tin oxide (SnO2) (space group P4_2/mnm), Y_Sn by ML-HSE06 hybrid DFT (remark: further charges may be stable) -> transition level above valence band (0/-1) 0.5 eV